Within an ML model of a dielectric-dependent hybrid + spin-orbit coupling, the β-(Al0.375Ga0.625)2O3/β-Al1.5In0.25Ga0.25O3 heterojunction (substrate: β-Al1.5Ga0.5O3(−201)) (remark: this method failed a lab check) is found to have a conduction band step from β-Al0.75Ga1.25O3 to β-Al1.5In0.25Ga0.25O3 of 0.36 eV.
Within ML-r2SCAN, Co6Ge2P (P-62m) is found to have a formation energy from the elements of -0.13 eV atom⁻¹.
Within ML-r2SCAN+rVV10, C7H8O5 (C2/c) is found to have a CBM effective mass of 5.6 m_0.
InAlS3 (Cmc2_1) was studied in ML-HSE06, on the structure from r2SCAN+rVV10, where its HSE06 electronic dielectric constant equals 5.54.